Surrogate-model predictions

Within surrogate r2SCAN, Nb on the Ga site paired with a Ga vacancy with charge +2 in GaSb in F-43m (zinc-blende) is found to have a diffusion barrier of 1.88 eV.

Within surrogate r2SCAN, interstitial Nb atoms [+5] in rutile SnO2 is found to have a hopping barrier for long-range diffusion of 1.12 eV.

Within ML-predicted r2SCAN, Ga migration by the interstitial mechanism in ZnTe in F-43m (zinc-blende, charge +1) is found to have a migration barrier of 1.02 eV.

Ba substituting Ag and migrating via a Ag vacancy in fcc Ag was studied in estimated r2SCAN, where its migration barrier equals 1.35 eV.

Within ML-HSE06, the Cl_S-F_S pair in 2H-MoS2 in P63/mmc is found to have a fixed-charge binding energy for Cl_S(+1) + F_S(+1) → Cl_S–F_S(+2) of -0.12 eV.

A V_O vacancy beside a F atom occupying an O site in Cu2O in Pn-3m was studied in ML-HSE06, where its binding energy of the complex formed via F_O(-1) + v_O(0) → F_O–v_O(-1) equals -0.05 eV.

Within surrogate r2SCAN, substitutional N on the Te sublattice diffusing with a Te vacancy in the +2 charge state in zinc-blende CdTe is found to have a migration barrier of 1.67 eV.

Within ML-predicted HSE06, Sb on Ga's site next to interstitial Be in wurtzite GaN in P63mc (remark: shallow levels aren't counted) is found to have a transition level for +4/+2 relative to the VBM of 2.4 eV.

Interstitially diffusing Re in charge state +1 in silicon was studied in ML-predicted r2SCAN, where its migration energy equals 1.58 eV.

Within estimated HSE06, a single Sn atom replacing Ti paired with the Ga-on-Ti substitution at nearest-neighbour distance in anatase (TiO2) is found to have a binding energy (positive if they attract) (Ga_Ti(+1) + Sn_Ti(0) → Ga_Ti–Sn_Ti(+1)) of 0.14 eV.

Within ML-estimated HSE06, the Ge_Ga-F_i complex in crystalline InGaZnO4, with Ga and Zn ordered in rows (remark: shallow levels aren't counted) is found to have a transition level for +1/0 relative to the VBM of 0.47 eV.

Within surrogate HSE06, the P_In-Zr_In complex in bixbyite In2O3 in Ia-3 is found to have a charge-conserving binding energy for P_In(0) + Zr_In(+1) → P_In–Zr_In(+1) of 0.39 eV.

Within ML-estimated HSE06, substitutional Si on the Al site with Mn on the Al sublattice as its nearest neighbour in w-AlN (remark: shallow levels aren't counted) is found to have a ε(+1/0) above the valence band maximum of 1.76 eV.

Within ML-estimated HSE06, a single As atom replacing Sc directly beside Be substituting for Sc in cubic Sc2O3 in Ia-3 is found to have a fixed-charge binding energy (q = +2) of 0.71 eV.

Within ML-HSE06, a K_Ga substitution beside an indium atom occupying a gallium site in zinc-blende GaP in F-43m (remark: shallow levels aren't counted) is found to have a transition level above valence band (0/-1) of 0.66 eV.

Within ML-predicted HSE06, interstitial S with charge -2 in fluorite CaF2 is found to have a migration barrier of 1.09 eV.

Within ML-predicted r2SCAN, iron migration by the interstitial mechanism in ZnO in P63mc (wurtzite, charge +1) is found to have a kinetic barrier to long-range diffusion of 0.49 eV.

Within ML-HSE06, a complex of Al incorporated on the Hf sublattice and vanadium at an interstitial site in m-HfO2 is found to have an E_b ((Al_Hf-vanadium_i) (q = 0) from Al_Hf (q = -1) + vanadium_i (q = +1), isolated defects minus complex) of 1.07 eV.

Within ML-r2SCAN, Co_int [+2] in Ge in Fd-3m (diamond-cubic) is found to have a migration barrier of 0.37 eV.

A C_i interstitial beside substitutional C on the O sublattice in quartz-type GeO2 was studied in ML-HSE06, where its binding energy (positive if they attract) (Fermi level at the conduction band's bottom) equals 1.49 eV.

Substitutional Ga on the C sublattice paired with N at a C site in diamond was studied in estimated HSE06, where its energy gain upon Ga_C(-1) + N_C(0) → Ga_C–N_C(-1) equals 1.66 eV.

Within estimated HSE06, Cl at a C site next to Ti substituting for Si in 4H-SiC (remark: shallow levels aren't counted) is found to have an energy of the +2/+1 transition below the conduction band bottom of 1.05 eV.

Within ML-estimated r2SCAN, diffusing As interstitials, q = +3 in monoclinic ZrO2 is found to have a migration energy of 3.02 eV.

Within ML-predicted HSE06, a nearest-neighbor pair of a Sn_Al substitution and In at an Al site in alpha-Al2O3 in R-3c (remark: shallow levels aren't counted) is found to have a thermodynamic +1/-1 level above the valence band of 5.72 eV.